Surrogate-model predictions

compound	symmetry	case	method	remark	result
monoclinic HfO2	P21/c	Mn on Hf's site next to Si on Hf's site	surrogate HSE	-	binding energy of the complex for (Mn_Hf–Si_Hf)²⁻ formed from Mn_Hf²⁻ + Si_Hf⁰ (isolated defects minus complex) 0.53 eV
c-In₂O₃	-	(N_O–P_O) defect complex	surrogate HSE	shallow levels aren't counted	(4+/5+) transition level below the conduction band 2.47 eV
diamond-cubic C	-	Feᵢ diffusion, 1+ charge state	ML-estimated HSE	-	migration barrier 1.84 eV
TeZn	-	(Nb_Zn–Y_Zn) defect complex	surrogate HSE	-	binding energy of the complex for (Nb_Zn–Y_Zn)²⁺ formed from Nb_Zn¹⁺ + Y_Zn¹⁺ (isolated defects minus complex) -0.12 eV
zinc-blende SiGe	F-43m	Sn on Si's site next to interstitial Be, an ordered alloy	estimated HSE	shallow levels aren't counted	(0/2+) transition level above the valence band 0.33 eV
zinc-blende GaSb	F-43m	Ni on Ga's site next to interstitial Sb	ML-predicted HSE	-	binding energy of the complex for neutral defects (isolated defects minus complex) 1 eV
AlN	-	(Be_Al–Sn_Al) defect complex	surrogate HSE	shallow levels aren't counted	(2−/0) transition level above the valence band 4.96 eV
monoclinic O₂Zr	P2₁/c, No. 14	(In_Zr–N_O) defect complex	ML-predicted HSE	shallow levels aren't counted	(4+/6+) transition level above the valence band 0.33 eV
3C-CSi	F4̄3m, No. 216	(Al_Si–Bi_C) defect complex	ML-estimated HSE	shallow levels aren't counted	(1+/2+) double donor level above the valence band 0.22 eV
GaN	-	(Ge_Ga–Crᵢ) defect complex	estimated HSE	-	binding energy of the complex for (Ge_Ga–Crᵢ)³⁺ formed from Ge_Ga¹⁺ + Crᵢ²⁺ (isolated defects minus complex) -1.03 eV
argutite (GeO₂)	-	(Hf_Ge–S_O) defect complex	ML-HSE	shallow levels aren't counted	(2+/4+) transition level above the valence band 0.63 eV
wurtzite BeO	-	diffusion of the Sr_Be-V_Be complex, 2- charge state	estimated r²SCAN	-	migration barrier 2.47 eV
MgO	-	Cᵢ diffusion, 2- charge state	ML-r²SCAN	-	migration barrier 2.14 eV
bixbyite O₃Y₂	-	(C_O–Niᵢ) defect complex	ML-estimated HSE	-	binding energy of the complex for neutral defects (isolated defects minus complex) 1.64 eV
Ge	-	Pᵢ diffusion, 3+ charge state	ML-estimated HSE	-	migration barrier 1.26 eV
cubic AsB	-	(P_B–V_B) defect complex	estimated HSE	shallow levels aren't counted	(0/1+) donor level above the valence band 0.48 eV